Estimates, from a fitted model

Columns: ML-estimated melting point [K]; ML-estimated highest phonon frequency [cm^-1]; ML-estimated volume per atom [Å³]
Y0.3Al0.7N: 2200 808 11.92
NiCrTe₄: 1100 245 23.6
AlRbSe₂: 1100 411 30.7
As₂GeNi: 930 282 17.71
LaRb₂Cl₅: 950 223 31.2
SrAs₃ [P-1, No. 2]: 1200 265 25.0
Ba₂GdB₂Te₆Cl: 1200 680 31.5
Ni₀.₉₂Sb₀.₀₈: 1500 280 11.50
RhBO3: 1600 1232 8.97
Al₂O: 1500 522 12.81
Ge₃Pd₅: 1300 250 14.98
MgBa₂O₃: 1800 586 17.70
ScCa: 1200 196 32.8
Pr0.8Nd0.2B5.9: 2900 1211 10.19
GaYSrTe₄: 1300 218 33.0
KNiBr3: 910 248 27.5
Bi₂Sc₂Te₃: 1300 212 29.9
SmLa₂Cs₆F₁₅: 1200 428 22.9
HfC2: 3000 1122 11.00
KTmHgSb2: 1100 170 30.7
Zr₂.₈₆Li₃.₇₄O₀.₂₆: 910 432 20.6
AlO3Er: 2200 729 10.07
HoSe₀.₉₉₄O₀.₀₀₆: 2400 194 22.8
RuGe₃: 1300 289 16.47